Predictions of a model fitted to DFT for known or invented materials (not simulated directly)

[ML-r²SCAN] RaPr2ZnO5 [I4/mcm]: Debye temperature from the first moment of the phonon density of states = 486 K